# Learned estimates of DFT results for possibly hypothetical materials (not first-principles results)

[ML-HSE] LuYO2(O2) (P21/m): predicted bandgap = 5.77 eV
[ML-r²SCAN] Dy21C3S14 (P63mc): average linear thermal expansion coefficient at 300 K = 9.8 ppm/K
[ML-r2SCAN+rVV10] W2B (0001) (P-3m1): workfunction = 5.03 eV
[ML-r²SCAN] Sc5Ir4Sn (101) (P4/mmm): specific surface energy = 1.74 J m⁻²
[ML-HSE] BaAl2S4 (R-3c), (0001) surface, from the bulk band edges: ionization energy = 5.82 eV
[ML-r2SCAN+rVV10] CdNa2SnP4 (I-42m): compression modulus = 42.7 GPa
[ML-HSE] TiSnWO7 (Cm), interstitial O (remark: further charges may be stable): charge-state transition level (1+/0) referenced to the VBM = 1.57 eV
[ML-r²SCAN] Ca2HfZn3WO10 (01-11) (P-3m1): specific surface energy = 0.88 J m⁻²
[ML-r2SCAN+rVV10] Au(111) on top of TiC(001) (remark: this method failed a lab check): work of separation (WoS) = 1.84 J m⁻²
[ML-r²SCAN] CaNdAgSe3 (P21/m): CBM effective mass = 0.49 m₀
[ML-r²SCAN] Pu21Mg8Ru8O3 (P3): E_form = -0.60 eV/atom
[ML-r2SCAN+rVV10] CeS3 (2L) (remark: this method failed a lab check): interlayer separation energy = 0.326 J m⁻²